Properties predicted by machine learning for materials that may not exist (not first-principles results).

When monolayer SnS on WSi2(110) is calculated with ML-r2SCAN+rVV10, the unrelaxed work of separation is 1.5 J/m².